Estimates for ideal, clean interfaces

Compound, Theory, Remark, Result
cubic SrHg(100) deposited on cubic SrN2O6(100), surrogate r2SCAN+rVV10, this method failed a lab check: work of separation, interface separation energy 3.18 J/m²
hexagonal LiO(0001) deposited on monoclinic SrAl4O7(100), surrogate r2SCAN+rVV10, -, interface separation energy 1.02 J/m²
full-Heusler Co2MnSn(111) deposited on Cu3Au-type HfIr3(111), surrogate r2SCAN+rVV10, -, interface separation energy 4.67 J/m²
A15 Nb3Te(100) deposited on cubic RhSi(100), surrogate r2SCAN+rVV10, -, interface separation energy 3.4 J/m²
P63/mmc Ti2GaN(0001) on Fm-3m Al(100), surrogate r2SCAN+rVV10, -, interface separation energy 4.11 J/m²
orthorhombic Ag2SO4(011) deposited on orthorhombic Ag2SeO4(011), surrogate r2SCAN+rVV10, -, interface separation energy 0.97 J/m²
cubic RhSi(111) deposited on cubic BeS(111)B, surrogate r2SCAN+rVV10, this method failed a lab check: work of separation, interface separation energy 2.05 J/m²
Im-3m K(110) on P42/mnm IrO2(110), surrogate r2SCAN+rVV10, -, interface separation energy 1.79 J/m²
orthorhombic Rh2S3(001) deposited on cubic ZnGa2O4(110), surrogate r2SCAN+rVV10, -, interface separation energy 1.34 J/m²
tetragonal NbRu(110) deposited on tetragonal K2PtCl4(201), surrogate r2SCAN+rVV10, this method failed a lab check: work of separation, interface separation energy 1.11 J/m²
F-43m ScPdSb(100) on P42/mnm SnO2(100), surrogate r2SCAN+rVV10, -, interface separation energy 1.45 J/m²
cubic ZrO2(111) deposited on cubic CsH(100), surrogate r2SCAN+rVV10, -, interface separation energy 0.32 J/m²
interface between Li(110) and Ru-terminated caesium chloride-structured RuSi(111), surrogate r2SCAN+rVV10, "this method has passed no lab check, and failed one on pairs that react", work of interfacial separation per unit area 2.53 J/m²
rhombohedral Ni3Se2(10-11) deposited on orthorhombic TiGe2(001), surrogate r2SCAN+rVV10, -, interface separation energy 1.83 J/m²
orthorhombic CaSO4(010) deposited on tetragonal NaMgAs(001), surrogate r2SCAN+rVV10, -, interface separation energy 0.32 J/m²
orthorhombic Zr2Se(010) deposited on rhombohedral Sb2Te3(0001), surrogate r2SCAN+rVV10, this method failed a lab check: work of separation, interface separation energy 1.86 J/m²
tetragonal MnF2(110) deposited on tetragonal K2PdCl4(100), surrogate r2SCAN+rVV10, -, interface separation energy 0.21 J/m²
Cu3Au-type HfIr3(111) deposited on trigonal MgO2H2(0001), surrogate r2SCAN+rVV10, this method failed a lab check: work of separation, interface separation energy 0.86 J/m²
rhombohedral SrCN2(01-12) deposited on cubic ScAuSn(110), surrogate r2SCAN+rVV10, -, interface separation energy 0.98 J/m²
cubic YPd3(111) deposited on CrB-type NiB(010), surrogate r2SCAN+rVV10, -, interface separation energy 2.91 J/m²
chalcopyrite CaGeN2(001) deposited on hexagonal ZnO(11-20), surrogate r2SCAN+rVV10, -, interface separation energy 2.71 J/m²
interface between Be(0001) and Co2Si-structured Ni2Si(100), surrogate r2SCAN+rVV10, "this method has passed no lab check, and failed one on pairs that react", work of interfacial separation per unit area 3.19 J/m²
Pmc21 InGaN2(010) [wurtzite (10-10)] on P-3m1 Rb2PtC2(10-10), surrogate r2SCAN+rVV10, -, interface separation energy 0.87 J/m²
ζ-Fe2N-type V2C(110) deposited on D03 LaMg3(100), surrogate r2SCAN+rVV10, -, interface separation energy 2.76 J/m²